Machine-learning estimates for possibly hypothetical materials (not simulated directly).

ML-r2SCAN meta-GGA run on crystalline IrRu on amorphous HfO2 (remark: a learned potential made the glass; this method failed a lab check) finished: WF_eff = 4.8 eV
ML-r2SCAN meta-GGA run on V3Fe2O9 (120) surface in #33 finished: ionization potential = 5.4 eV
ML-r2SCAN+rVV10 run on MoNbTe3I in #12 finished: estimated energy band gap = 0.2 eV
ML-r2SCAN meta-GGA run on SrIrZn3 in I4mm, neutral Sr vacancy, Sr-rich finished: E_form = 3.2 eV
ML-r2SCAN meta-GGA run on Cr8O3C2 (001) surface in #25 finished: WF = 4.3 eV
ML-HSE06 hybrid DFT run on TcTl2I2Cl4 in #186 finished: estimated energy band gap = 2.2 eV
ML-r2SCAN meta-GGA run on Zn2SrF6 in #162 finished: electron effective mass m* = 0.5 m_0
ML-r2SCAN+rVV10 with HSE06 band edges run on Fm-3m Al(100) on F-43m AlP(110) (remark: this method failed a lab check) finished: electron barrier height = 0.6 eV
ML-r2SCAN meta-GGA run on Nb2Ta2Na2O11 in #1, temperature: 300 finished: r2SCAN-BTE orientationally averaged lattice thermal conductivity at 300 K in the isotopically pure limit = 2.3 W/(m K)
ML-HSE06 + SOC run on InAs–In0.25Ga0.75Sb heterointerface, strained to InAs0.9375P0.0625 (001) (remark: this method failed a lab check) finished: ΔE_v (InAs relative to In0.25Ga0.75Sb) = -0.7 eV
ML-r2SCAN meta-GGA run on Sn2Cd3O7 (100) surface in #36 finished: ionization potential = 6.1 eV
ML-r2SCAN meta-GGA run on Ti2GaAl5 in Pbam finished: ω_p = 5.3 eV
ML-r2SCAN meta-GGA run on Mg2CdB2O6 in P21/c finished: hole eff. mass = 3.1 m_0
an ML model of the study of a defect (r2SCAN, against HSE06's band edges) run on AlAgS2 in #33, Zr_Al (remark: further charges may be stable) finished: mid-gap defect formation energy in the most favourable chemical-potential limit = 1.2 eV
ML-r2SCAN+rVV10 run on Au24CoPb15 in #1 finished: shear modulus = 15 GPa
an ML model of a dielectric-dependent hybrid + SOC run on β-Al0.5In0.5GaO3–β-Al0.5Ga1.5O3 heterointerface, strained to β-Al0.75In0.5Ga0.75O3 (010) (remark: this method failed a lab check) finished: ΔE_v (β-Al0.5In0.5GaO3 relative to β-Al0.5Ga1.5O3) = 0.1 eV